Q: What does ML-r2SCAN+rVV10 give for a (112) slab of Ca(OH)₂ (calcium dihydroxide) [Pnma]?
A: The surface formation energy is 0.59 J/m2.

Q: What does ML-r2SCAN with HSE06 band edges give for Hᵢ in HfSrN₂ [R-3m] (remark: further charges may be stable)?
A: The donor level (+/0) above E_v is 1.18 eV.

Task: estimate the ML-r²SCAN result for a (0001) slab of Ga₂Mg₃Sc [P6₃/mmc].
Answer: E_vac − E_F 3.33 eV

Task: estimate the ML-r²SCAN result for H₁₂O₃Cd₃Br₄I₆F₂ [Cm].
Answer: rigidity modulus 4.69 GPa